{"compound": "WCr2", "space_group": "Fd-3m", "method": "ML-DFT-r2SCAN", "universal anisotropy index (5G_V/GR + KV/KR − 6)": 0.33}
{"compound": "La2RhP", "space_group": "R3m", "method": "ML-r2SCAN+rVV10", "universal anisotropy index (5G_V/GR + KV/KR − 6)": 1.33}
{"compound": "CoTa4C2S4", "space_group": "P2/m", "method": "ML-DFT-r2SCAN", "universal anisotropy index (5G_V/GR + KV/KR − 6)": 0.50}
{"compound": "Pd2HfAu", "space_group": "Fm-3m", "method": "ML-DFT-r2SCAN", "universal anisotropy index (5G_V/GR + KV/KR − 6)": 3.2}
{"compound": "La6Al2GeO", "space_group": "Fm-3m", "method": "ML-DFT-r2SCAN", "universal anisotropy index (5G_V/GR + KV/KR − 6)": 0.149}
{"compound": "Hf4InZnN2", "space_group": "P-6m2", "method": "ML-DFT-r2SCAN", "universal anisotropy index (5G_V/GR + KV/KR − 6)": 0.068}
{"compound": "TiPdBi", "space_group": "I4/mmm", "method": "ML-r2SCAN+rVV10", "universal anisotropy index (5G_V/GR + KV/KR − 6)": 1.94}
{"compound": "Ga5Ru4Rh", "space_group": "P4/mmm", "method": "ML-DFT-r2SCAN", "universal anisotropy index (5G_V/GR + KV/KR − 6)": 0.061}